Approximate values from a learned model for possibly hypothetical materials (not first-principles results).

ML-r2SCAN+rVV10 gives Rb3Bi2P3S12 (space group P21/c) a mean electron effective mass of 1.6 electron masses.